Approximate values from a learned model for real and hypothetical materials (not simulated directly)

LaY$_3$Mg$_{56}$Cu$_3$Au (Pm, no. 6); ML-DFT (r2SCAN); elastic modulus c$_{13}$ 24 GPa
PbTeS$_3$ (P2$_1$2$_1$2$_1$, no. 19); ML-r2SCAN+rVV10; elastic modulus c$_{13}$ 15 GPa
Cd$_3$Hg$_2$H$_5$S$_3$Cl$_5$O$_2$ (P-1, no. 2); ML-r2SCAN+rVV10; elastic modulus c$_{13}$ 20 GPa
InOCl (indium oxide chloride) (P-1, no. 2); ML-DFT (r2SCAN); elastic modulus c$_{13}$ 19 GPa
LaNb$_6$Sn$_6$ (Pbam, no. 55); ML-DFT (r2SCAN); elastic modulus c$_{13}$ 67 GPa
Li$_4$Sb$_3$NbO$_{12}$ (R3, no. 146); ML-DFT (r2SCAN); elastic modulus c$_{13}$ 80 GPa
Rb2KAlP2 (Ibam); ML-r2SCAN+rVV10 and r2SCAN; elastic modulus c$_{13}$ 14 GPa
Ni$_3$InGaO$_6$ (R3m, no. 160); ML-DFT (r2SCAN); elastic modulus c$_{13}$ 129 GPa
LuPdGe (Pnma, no. 62); ML-DFT (r2SCAN); elastic modulus c$_{13}$ 83 GPa
Tb$_4$AlGa$_3$O$_{12}$ (Pnma, no. 62); ML-r2SCAN+U; elastic modulus c$_{13}$ 134 GPa
TiPt$_3$Al$_2$ (Pmmm, no. 47); ML-DFT (r2SCAN); elastic modulus c$_{13}$ 152 GPa
Zn$_5$NiPt$_4$ (P4/mmm, no. 123); ML-DFT (r2SCAN); elastic modulus c$_{13}$ 164 GPa
CuPtTe$_4$ (P2/m, no. 10); ML-r2SCAN+rVV10; elastic modulus c$_{13}$ 32 GPa
ZrTa$_3$B$_2$ (I4/mcm, no. 140); ML-DFT (r2SCAN); elastic modulus c$_{13}$ 148 GPa
ZnZr$_4$Bi$_2$S (P-6m2, no. 187); ML-DFT (r2SCAN); elastic modulus c$_{13}$ 74 GPa
Ba2Gd(BO3)2F (P21/m); ML-DFT (r2SCAN); elastic modulus c$_{13}$ 58 GPa